A fitted model's guesses for materials that may not exist

Q: What does ML-r²SCAN give for La2CuZn16 (Pmna)?
A: The unscreened plasma frequency ω_p from the r²SCAN functional is 3.81 eV.

Task: estimate the ML-r²SCAN+U and HSE06 result for Mn2MoWO6 (Pmn21).
Answer: ε(0) 22.3

Q: What does ML-r²SCAN with hybrid band edges give for amorphous Hf0.9Sc0.1O1.95 on 4H-SiC (remark: a learned potential made the glass; this method failed a lab check)?
A: The conduction band offset (Hf0.9Sc0.1O1.95 relative to 4H-SiC) is 0.86 eV.

Q: What does ML-r²SCAN give for Mg2Sn3O8 (P63mc)?
A: The effective mass of holes is 7.2 m_e.

Task: estimate the ML-r²SCAN result for As13C2(010) (P-1).
Answer: vacuum work function 4.78 eV

Q: What does ML-r²SCAN give for Mg34Mn2Zn3Ni8 (P-62m)?
A: The shear modulus is 29.6 GPa.

Task: estimate the ML-r²SCAN result for the neutral point defect V_Ti in Ti6FeGe2 (P-62m) (Ti-rich growth conditions).
Answer: formation enthalpy 2.32 eV

Q: What does ML-r²SCAN give for Na and Fe on each other's sites in NaFeCr4O14 (I4) (charge: 0)?
A: The ΔE for site exchange of a nearby atom pair is 1.52 eV.

Task: estimate the ML-r²SCAN result for Zr2AgB3(21-34) (R-3m).
Answer: vacuum work function 3.72 eV

Task: estimate the ML-r²SCAN result for Mg4NbPd5 (P4/mmm).
Answer: bulk elastic modulus 115 GPa

Q: What does ML-r²SCAN+rVV10 give for KLiGa2Se4 (I-4)?
A: The effective mass of holes is 0.79 m_e.

Task: estimate the ML-HSE result for Ca2MgSeS2 (P3m1).
Answer: estimated band gap E_g 3.16 eV

Task: estimate the ML-r²SCAN result for UFe3Ni2(21-30) (P6/mmm).
Answer: vacuum work function 3.87 eV

Q: What does ML-r²SCAN+rVV10 with HSE06 band edges give for hexagonal Al5C3N(0001) with a rhombohedral KErS2(10-14) overlayer (remark: 4f levels left out)?
A: The band offset VBM(KErS2) − VBM(Al5C3N) is -0.85 eV.

Q: What does ML-r²SCAN+rVV10 give for PbV2O6(111) (Pbcn)?
A: The specific surface energy is 0.65 J/m^2.

Task: estimate the ML-r²SCAN result for the (001) surface of Ca4MgZr5P4N (Amm2).
Answer: vacuum work function 2.55 eV